Estimates, from a fitted model

# ML-estimated highest phonon frequency [cm⁻¹]; ML-estimated shear modulus G [GPa]; ML-estimated room-temperature thermal conductivity [W/(cm K)]
selenium(IV) fluoride (SeF4) = 760 7.0 0.013
Ca2FeSbO6 = 740 85 0.042
NNb0.39Zr0.61 = 560 164 0.37
R-3m Ca2ZnTeO6 = 750 62 0.025
LiBaB5O9 = 1600 29.2 0.024
Mg2As1.54P0.46O7 = 1100 55 0.036
Al1.82Ga0.18Se3 = 430 21.4 0.015
La4Fe3BiO12 = 670 64 0.027